Estimated by a model fitted to DFT

When P6_3/mcm Zr5Al3C (0001)/I4/m Ta4N5 (100) is calculated with ML-predicted r²SCAN+rVV10, the W_sep is 3.4 J/m².

When Fm-3m HfB12(100) on I222 Ag2BaSnSe4(001) is calculated with ML-predicted r²SCAN+rVV10 (remark: this method failed a lab check: work of separation), the W_sep is 1.6 J/m².

When P4/mmm CoPt (101)/P6_3mc beryllium oxide (10-10) is calculated with ML-predicted r²SCAN+rVV10 (remark: this method failed a lab check: work of separation), the W_sep is 1.6 J/m².

When Pm-3m FeNi3 (111)/P6_3/mmc rhenium (0001) is calculated with ML-predicted r²SCAN+rVV10, the W_sep is 4.9 J/m².

When I4/mmm hafnium dihydride (112)/Fm-3m diiridium phosphide (111) is calculated with ML-predicted r²SCAN+rVV10, the W_sep is 3.4 J/m².

We ran ML-predicted r²SCAN+rVV10 on Pm-3n V3Ge (100)/Fm-3m rhodium (111) and found that its W_sep is 5.2 J/m².

When Fm-3m iridium (100)/R3m germanium telluride (11-20) is calculated with ML-predicted r²SCAN+rVV10 (remark: this method failed a lab check: work of separation), the W_sep is 3.1 J/m².

We ran ML-predicted r²SCAN+rVV10 on Fm-3m HoS(100) on P2/c InTaO4(110) (remark: this method failed a lab check: work of separation) and found that its W_sep is 1.7 J/m².

When Pm-3m LaSn3(110) on P4/mmm NbIr(100) is calculated with ML-predicted r²SCAN+rVV10, the W_sep is 3.4 J/m².

When the lithium niobate-type lithium tantalate (11−20)–vanadium (110) interface is calculated with ML-predicted r²SCAN+rVV10 (remark: this method failed a lab check: a work of adhesion's change between two substrates), the W_sep is 2.8 J/m².

We ran ML-predicted r²SCAN+rVV10 on Ba(110) on SrMoO4(001) (scheelite structure) (remark: this method failed a lab check: a work of adhesion's change between two substrates) and found that its W_sep is 0.8 J/m².

We ran ML-predicted r²SCAN+rVV10 on P6_3/mmc Ti2AlN (0001)/Fm-3m barium telluride (100) (remark: this method failed a lab check: work of separation) and found that its W_sep is 1.4 J/m².

When I4/mmm molybdenum disilicide (110)/P4/nmm tungsten trioxide (001) is calculated with ML-predicted r²SCAN+rVV10 (remark: this method failed a lab check: work of separation), the W_sep is 1.3 J/m².

We ran ML-predicted r²SCAN+rVV10 on Cmc21 Bi2GeO5(100) on Fm-3m LiF(100) and found that its W_sep is 0.5 J/m².

When Fm-3m lithium fluoride (100)/I4/mmm Sr2ZnN2 (001) is calculated with ML-predicted r²SCAN+rVV10, the W_sep is 0.6 J/m².

We ran ML-predicted r²SCAN+rVV10 on Pm-3m Sc3InN (110)/Fm-3m calcium fluoride (110) (remark: this method failed a lab check: work of separation) and found that its W_sep is 1.1 J/m².

We ran ML-predicted r²SCAN+rVV10 on R-3m antimony (0001)/P2_1/m Ir4Si5 (10-1) and found that its W_sep is 1 J/m².

When I4/mcm pentamolybdenum trisilicide (110)/Pm-3m LiTl (110) is calculated with ML-predicted r²SCAN+rVV10, the W_sep is 2.1 J/m².

We ran ML-predicted r²SCAN+rVV10 on Im-3m Nb(110) on I41/a SrWO4(101) (remark: this method failed a lab check: work of separation) and found that its W_sep is 1 J/m².

When Im-3m Ta(110) on Cmc21 Si2N2O(010) is calculated with ML-predicted r²SCAN+rVV10 (remark: this method failed a lab check: work of separation), the W_sep is 3 J/m².

When Pm-3m KTaO3(110) on P4/nmm PbClF(001) is calculated with ML-predicted r²SCAN+rVV10, the W_sep is 0.7 J/m².

We ran ML-predicted r²SCAN+rVV10 on Fd-3m Bi2Ir2O7(100) on F-43m ZnS(100) (remark: this method failed a lab check: work of separation) and found that its W_sep is 1.9 J/m².

When P6_3/mmc vanadium phosphide (10-10)/Fm-3m erbium arsenide (100) is calculated with ML-predicted r²SCAN+rVV10, the W_sep is 1.2 J/m².

When P-6m2 LiPd(10-10) on P63mc CdS(11-20) is calculated with ML-predicted r²SCAN+rVV10 (remark: this method failed a lab check: work of separation), the W_sep is 1.6 J/m².

When P6/mmm MgB2(0001) on P21/m ZrTe3(001) is calculated with ML-predicted r²SCAN+rVV10, the W_sep is 0.8 J/m².

When Pm-3n trivanadium silicide (100)/Pm-3m LaZn (100) is calculated with ML-predicted r²SCAN+rVV10, the W_sep is 3 J/m².

We ran ML-predicted r²SCAN+rVV10 on Al(001) on YB-ended YB2(11−21) (aluminium diboride structure) (remark: this method has passed no lab check, and failed one on pairs that react) and found that its W_sep is 2.5 J/m².

When Cmcm SrSn(010) on I-42d ZnSnP2(101) is calculated with ML-predicted r²SCAN+rVV10 (remark: this method failed a lab check: work of separation), the W_sep is 0.9 J/m².

We ran ML-predicted r²SCAN+rVV10 on the Co2Si-type dinickel silicide (210)–nickel (111) interface (remark: this method has passed no lab check, and failed one on pairs that react) and found that its W_sep is 4.5 J/m².

When Pnma Pt2Ge3(001) on P-3m1 La2O2Se(0001) is calculated with ML-predicted r²SCAN+rVV10 (remark: this method failed a lab check: work of separation), the W_sep is 1.1 J/m².

We ran ML-predicted r²SCAN+rVV10 on Pnma thorium diselenide (100)/P6_3mc beryllium oxide (11-20) and found that its W_sep is 0.3 J/m².

We ran ML-predicted r²SCAN+rVV10 on Pm-3m SrTl (100)/P6_3mc copper(I) iodide (10-10) (remark: this method failed a lab check: work of separation) and found that its W_sep is 1.2 J/m².